Estimates, from a fitted model

Table. ML-estimated θ_D [K].
GdBiSSeO: 212
Y-Zn-Ni compound YZn12Ni2: 361
InSbPd2: 194
YPtGe (yttrium platinum germanide): 284
Ge2NbOs2: 273
Al2Mo5P: 441
HoB4Co4: 582
KZnBi: 171